Estimates, from a fitted model

Near room temperature, the ML-estimated c lattice parameter of EuFe<sub>2</sub>As<sub>1.55</sub>P<sub>0.45</sub> (I4/mmm, no. 139) is 12.74 Å. Zn0.9Cu0.1S (P63mc) is known to have a room-temperature ML-estimated lattice constant c of 6.2 Å. RbMgAs [P4/nmm] exhibits an ML-estimated lattice parameter c of 7.2 Å. Just to confirm, the room-temperature ML-estimated lattice constant c of LiDyO<sub>5</sub> (P4/mmm, no. 123) is 8.76 Angstrom. Quick answer: PtSe2Cl12 (space group R-3) has a room-temperature ML-estimated c lattice parameter of 14.74 Å.